Estimated by a model fitted to DFT

surrogate r2SCAN+rVV10 run on Pm-3m ScPd3(111) on Fm-3m Ac(100) finished: W_sep = 2.71 J/m²
surrogate r2SCAN+rVV10 run on hexagonal LaCu₂(0001) on cubic NdHg(110) finished: W_sep = 2.19 J/m²
surrogate r2SCAN+rVV10 run on cubic YbIn(110) on hexagonal Pm(0001) finished: W_sep = 1.99 J/m²
surrogate r2SCAN+rVV10 run on orthorhombic Nb₃B₄(001) on tetragonal Ta₂B(211) finished: W_sep = 5.05 J/m²
surrogate r2SCAN+rVV10 run on orthorhombic Ru₅Si₃(010) on cubic YP(100) finished: W_sep = 2.54 J/m²
surrogate r2SCAN+rVV10 run on Fd-3m LaPt2(111) on Fm-3m Ir(110) finished: W_sep = 4.26 J/m²
surrogate r2SCAN+rVV10 run on cubic LaPb₃(110) on hexagonal LaZn₅(11-21) finished: W_sep = 1.65 J/m²
surrogate r2SCAN+rVV10 run on Ni(001)/Si₃N₄(10−10) (β-silicon nitride type) interface (remark: this method failed its lab check) finished: W_sep = 3.02 J/m²
surrogate r2SCAN+rVV10 run on cubic MgAu(111) on tetragonal Pt₂Si(101) finished: W_sep = 2.29 J/m²
surrogate r2SCAN+rVV10 run on Pm-3m ThTe(110) on Immm CsO(011) (remark: this method failed a lab check: work of separation) finished: W_sep = 0.29 J/m²
surrogate r2SCAN+rVV10 run on hexagonal Cr₂AlC(0001) on tetragonal LaOF(101) (remark: this method failed a lab check: work of separation) finished: W_sep = 1.08 J/m²
surrogate r2SCAN+rVV10 run on rhombohedral Sb(01-15) on tetragonal TiAl(101) finished: W_sep = 1.73 J/m²
surrogate r2SCAN+rVV10 run on R-3m Bi4Se3(0001) on I41/amd MoB(001) finished: W_sep = 1.25 J/m²
surrogate r2SCAN+rVV10 run on cubic VTc(100) on hexagonal InN(11-20) (remark: this method failed a lab check: work of separation) finished: W_sep = 3.65 J/m²
surrogate r2SCAN+rVV10 run on I41/amd MoB(001) on Cmce Ga(100) finished: W_sep = 2.55 J/m²
surrogate r2SCAN+rVV10 run on monoclinic HfS₃(001) on orthorhombic ZrO₂(110) finished: W_sep = 0.62 J/m²
surrogate r2SCAN+rVV10 run on cubic ZnSe₂(110) on tetragonal MgH₂(110) finished: W_sep = 0.87 J/m²
surrogate r2SCAN+rVV10 run on cubic Ir(110) on tetragonal BaSrTi₂O₆(110) [perovskite (100)] (remark: this method failed a lab check: work of separation) finished: W_sep = 2.07 J/m²
surrogate r2SCAN+rVV10 run on hexagonal Zr₅Si₃(10-10) on orthorhombic BaAu₂P₄(001) (remark: this method failed a lab check: work of separation) finished: W_sep = 3.07 J/m²
surrogate r2SCAN+rVV10 run on cubic Co₂FeAl(110) on cubic CsCl(110) (remark: this method failed a lab check: work of separation) finished: W_sep = 0.41 J/m²
surrogate r2SCAN+rVV10 run on orthorhombic Ag₃Sn(021) on cubic GaN(110) (remark: this method failed a lab check: work of separation) finished: W_sep = 1.23 J/m²
surrogate r2SCAN+rVV10 run on cubic Al(100) on cubic PrMg₂(111) finished: W_sep = 2.13 J/m²
surrogate r2SCAN+rVV10 run on Pnma SnS(100) on R-3m SrNiF6(11-20) finished: W_sep = 1.01 J/m²
surrogate r2SCAN+rVV10 run on orthorhombic NiB(110) on orthorhombic BaAg₂(112) finished: W_sep = 2.21 J/m²